Output of a DFT surrogate for known or invented materials (not first-principles results)

Nb2AlC on AlAs(001)
functional: ML-r2SCAN with HSE06 band edges
remark: this method failed a lab check
p-SBH: 1.35 eV

Hf2Ni on InGaAs2(110)
functional: ML-r2SCAN with HSE06 band edges
remark: this method failed a lab check
p-SBH: 0.66 eV

Si(100) contacted by Mo2B, with interfacial S
functional: ML-r2SCAN with HSE06 band edges
remark: this method failed a lab check
p-SBH: 0.71 eV

AlN(0001) contacted by ErAu
functional: ML-r2SCAN with HSE06 band edges
remark: this method failed a lab check; 4f levels left out
p-SBH: 2.90 eV

c-BN(110) contacted by Rh2Si
functional: ML-r2SCAN with HSE06 band edges
remark: this method failed a lab check
p-SBH: 2.88 eV

TaPt2 on Si(110)
functional: ML-r2SCAN with HSE06 band edges
remark: this method failed a lab check
p-SBH: 0.50 eV

CuZn on ZnO(000-1)
functional: ML-r2SCAN with HSE06 band edges
remark: this method failed a lab check
p-SBH: 2.21 eV

AlGaAs2(110) contacted by Y2In
functional: ML-r2SCAN with HSE06 band edges
remark: this method failed a lab check
p-SBH: 1.06 eV

Si(110) contacted by MgB2
functional: ML-r2SCAN with HSE06 band edges
remark: this method failed a lab check
p-SBH: 0.58 eV

YPt3 on diamond(110)
functional: ML-r2SCAN with HSE06 band edges
remark: this method failed a lab check
p-SBH: 1.18 eV

Y2In on GaN(0001)
functional: ML-r2SCAN with HSE06 band edges
remark: this method failed a lab check
p-SBH: 2.38 eV

VCoSi on diamond(001)
functional: ML-r2SCAN with HSE06 band edges
remark: this method failed a lab check
p-SBH: 1.20 eV

CdTe(110) contacted by Pt5Ga3
functional: ML-r2SCAN with HSE06 band edges
remark: this method failed a lab check
p-SBH: 1.00 eV

GaN(10-10) contacted by HfIr3
functional: ML-r2SCAN with HSE06 band edges
remark: this method failed a lab check
p-SBH: 2.01 eV

GaN(000-1) contacted by Ti5Si3
functional: ML-r2SCAN with HSE06 band edges
remark: this method failed a lab check
p-SBH: 2.54 eV

AlN(10-10) contacted by CuAl
functional: ML-r2SCAN with HSE06 band edges
remark: this method failed a lab check
p-SBH: 3.08 eV